Estimated by a model fitted to DFT

- beta-Ga2O3 (space group C2/m), Br on O's site next to interstitial Li: surrogate HSE06 association energy (positive means attraction) for Br_O^{•} + Li_i^{•} -> (Br_O–Li_i)^{••} -0.32 eV